ML estimates for real and hypothetical materials

At the ML-DFT (r2SCAN) level, Ca$_2$MgGe$_2$Pb$_2$SO$_{12}$ (Cm, No. 8) shows a bulk modulus B of 92 GPa. At the ML-r2SCAN+rVV10 level, the (211) surface plane of Fe$_2$CO$_2$F$_6$ (Ima2, No. 46) (from the bulk band edges) shows an E$_{vac}$ − E$_{VBM}$ of 9.02 eV. At the ML-DFT (r2SCAN) level, MnNiSc (Imma, No. 74) shows a shear modulus of 64 GPa. According to ML-DFT (r2SCAN), RhMgF$_6$ (Fm-3m, No. 225) has a hole effective mass of 7.5 m_0. At the ML model of a dielectric-dependent hybrid with spin–orbit coupling level, SrSnO3/LaScO3 on K0.5Ag0.5NbO3(001) (remark: this method failed a lab check) shows a CBO (LaScO$_3$ relative to SrSnO$_3$) of 2.46 eV. According to ML-r2SCAN+rVV10 with HSE06 band edges, a film of Re (0001) on AlPO$_4$ (10−12) has an n-type Schottky barrier of 2.86 eV. According to ML-r2SCAN+rVV10, 2L-PdNiS$_4$ (remark: this method failed a lab check) has a work of adhesion (W$_{ad}$) of 0.503 J/m². At the ML-r2SCAN+rVV10 level, amorphous SiO$_2$-P$_2$O$_5$ (32.5 mol% P$_2$O$_5$, balance SiO$_2$) (remark: a learned potential made the glass) shows a formation energy E$_f$ of -2.59 eV per atom. At the ML-hybrid DFT (HSE06) level, Lu4HfTi3O14 (Cc) shows an estimated E$_{gap}$ of 4.85 eV. According to ML-r2SCAN+rVV10, bilayer PdVS (remark: this method failed a lab check) has a work of adhesion (W$_{ad}$) of 0.450 J/m². At the ML-DFT (r2SCAN) level, SnZn$_8$Mg$_3$ (P3m1, No. 156) shows a shear modulus of 23.4 GPa. According to ML-G0W0 with spin-orbit coupling, Zn$_{10}$GeTe$_4$S$_6$O$_2$ (I-4, No. 82) has an estimated E$_{gap}$ of 1.74 eV. At the ML-r2SCAN+U level, CeH3Ir2S3O15 (P21/c) shows a bulk modulus B of 72 GPa. At the ML-r2SCAN+U level, Sr$_2$TeNiO$_6$ (I-4m2, No. 119) shows a formation enthalpy of -2.21 eV per atom. At the ML-DFT (r2SCAN) level, amorphous Si$_{53}$N$_{27}$O$_{20}$ (ρ = 2.454 g/cm³) (remark: a learned potential made the glass) shows a low-frequency dielectric constant of 9.5. According to ML-r2SCAN+rVV10, bilayer NbSe2I2 (group 12) (remark: this method failed a lab check) has a work of adhesion (W$_{ad}$) of 0.232 J/m².